# Estimates from a network trained on simulations for materials that may not exist (not calculations)

We ran ML-r²SCAN+U on the (100) surface of perovskite PrTiO3 (from the bulk band edges) (remark: 4f levels left out) and found that its IP is 3.35 eV.
When the (010) surface of MgZn2GeF8 (space group Pnma, orthorhombic) (from the bulk band edges) is calculated with ML-HSE, the IP is 7.46 eV.
We ran ML-r²SCAN on the (010) surface of ZnV2O6 (space group C2/m, monoclinic) (from the bulk band edges) and found that its IP is 7.76 eV.
When the (101) surface of KSrPO4 (space group Pnma, orthorhombic) (from the bulk band edges) is calculated with ML-HSE, the IP is 6.43 eV.
When the (110) surface of AgAlS2 (space group Pna21, orthorhombic) (from the bulk band edges) is calculated with ML-HSE, the IP is 7.02 eV.
We ran ML-r²SCAN+rVV10 on the (001) surface of C6H8CdBr2N4 (space group C2/c) (from the bulk band edges) and found that its IP is 6.41 eV.
When the (010) surface of BaIn4Se7 (space group Pc, monoclinic) (from the bulk band edges) is calculated with ML-r²SCAN+rVV10, the IP is 5.95 eV.
We ran ML-r²SCAN on the (001) surface of CaZrGeO5 (space group C2/c) (from the bulk band edges) and found that its IP is 7.25 eV.
When the (31-1) surface of Rb2Cd2O3 (space group C2/m, monoclinic) (from the bulk band edges) is calculated with ML-HSE, the IP is 4.28 eV.
We ran ML-HSE on the (010) surface of MgAlF5 (space group C2221) (from the bulk band edges) and found that its IP is 11.41 eV.
When the (100) surface of K4UO5 (space group I4/m, tetragonal) (from the bulk band edges) is calculated with ML-r²SCAN, the IP is 3.43 eV.
When the (100) surface of YS2 (space group P21/c, monoclinic) (from the bulk band edges) is calculated with ML-r²SCAN+rVV10, the IP is 5.83 eV.